ML estimates for materials that may not exist (not simulated directly).

| compound | symmetry | case | theory | remark | result |
|---|---|---|---|---|---|
| As$_{3}$P$_{15}$Ti$_{21}$Zr$_{4}$ | Pnma, orthorhombic | (001) surface plane | ML-r²SCAN | - | surface energy γ 1.74 J m-2 |
| In$_{0.5}$Ga$_{0.5}$As$_{0.9375}$Sb$_{0.0625}$/InAlAs (In content 50%) heterostructure grown on InP(001) | - | - | ML-HSE06+SOC | this method failed a lab check | CBO (second layer relative to the first layer) 0.52 eV |